| Compound | Symmetry | System | Method | Remark | Result |
|---|---|---|---|---|---|
| B₆₆Pd₁₃N₁₃P₈ glass | - | - | ML-r2SCAN | a learned potential made the glass; the modulus is about 15% above a fully relaxed glass's | Young's modulus (Y) 165 GPa |
| Sn₇₄As₁₆Sb₁₀ glass | - | - | ML-r2SCAN | a learned potential made the glass | zero-frequency dielectric constant 29 |
| Ba₃InAs₃ | Cmce | As self-interstitial, at the chemical potential limit most favorable to the defect | ML-r2SCAN+rVV10 with HSE06 band edges | further charges may be stable | defect formation energy E^f for a mid-gap Fermi level 1.4 eV |
| RuAl (110)/zircon-structured HfSiO₄ (101) interface | - | - | ML-r2SCAN+rVV10 | this method failed a lab check | work of interfacial separation per unit area 1.4 J/m2 |
| Te₅₉Ge₂₃Sb₁₈ glass | - | - | ML-r2SCAN+rVV10 | a learned potential made the glass | Young's modulus (Y) 23 GPa |
| Na2Sc2TeS6 | C2/m | - | ML-HSE06 | - | predicted band gap 2.7 eV |
| Al₀.₅₁Ta₀.₄₃La₀.₀₆O₁.₂₂N₀.₄₇ glass | - | - | ML-r2SCAN+rVV10 | a learned potential made the glass | Young's modulus (Y) 139 GPa |
| SnO₂–Al₂O₃ glass (83 mol% SnO₂, 17 mol% Al₂O₃) | - | - | ML-r2SCAN+rVV10 | a learned potential made the glass | mass per unit volume 5.9 g/cm^3 |
| Ba₇In₆O₂₁(0001) | R3̄m | - | an ML model of the study of adsorption in HSE06+D4 (starting from r2SCAN's structures) | - | H adsorption energy (HSE06+D4) -1.6 eV |
| Cs₄Zn₃CdSb₄ | P6₃mc | - | ML-r2SCAN+rVV10 | - | shear modulus 16 GPa |
| NaBiS₂ (sodium bismuth disulfide) | P4₁2₁2 | - | ML-r2SCAN+rVV10 | - | compression modulus 40 GPa |
| ZrO₂-Bi₂O₃ glass (molar ratio 98:2) | - | - | ML-r2SCAN+rVV10 | a learned potential made the glass | formation energy -3.6 eV per atom |
| orthorhombic SnS (100) with a trigonal Li₂CeN₂ (0001) overlayer, coincidence cell 2 | - | - | ML-r2SCAN+rVV10 with HSE06 band edges | - | valence band step from SnS to Li₂CeN₂ -0.4 eV |
| Y₂ZnSb₄(111) | P4̄m2 | - | ML-r2SCAN+rVV10 | - | E_surf 0.9 J/m2 |
| Ni (111)/ML MoSi₂N₄ | - | - | ML-r2SCAN+rVV10 | - | unrelaxed work of separation W_sep 0.5 J/m2 |
| Ca2NiSi | P-62m | - | ML-r2SCAN | - | predicted band gap 0.0 eV |
| NiGaAl | P6̄m2 | - | ML-r2SCAN | - | Drude plasma frequency calculated with r2SCAN 7.0 eV |
| BaZr5O11 | P21/c | (010) surface | ML-r2SCAN | - | E_surf 1.1 J/m2 |
| Rb₄BN₂Br | P1̄ | - | ML-r2SCAN | - | heat of formation -0.9 eV per atom |
| ZnMgS (Zn fraction 0.0625)/HgZnS (Hg fraction 0.4375) heterostructure, (001) orientation, at the in-plane lattice constant of ZnSe | - | - | ML-HSE06 with spin–orbit coupling | this method failed a lab check | valence band step from Hg₀.₄₃₇₅Zn₀.₅₆₂₅S to Zn₀.₀₆₂₅Mg₀.₉₃₇₅S -1.2 eV |
| tetragonal TiAl (101) on rhombohedral Sr₂NBr (101̄4) | - | - | ML-r2SCAN+rVV10 with HSE06 band edges | this method failed a lab check | n-SBH 0.9 eV |
| CaCuO₂ | R3̄m | F at the O position | ML-HSE06 | further charges may be stable | ε(0/1+) − Ev 1.7 eV |
| GdAlGeO₅(101) | Pbam | from the bulk band edges | ML-r2SCAN | - | ionization potential 6.8 eV |
| Na₈Ge₃As₆O₄ | P1 | - | ML-r2SCAN | - | shear modulus 18 GPa |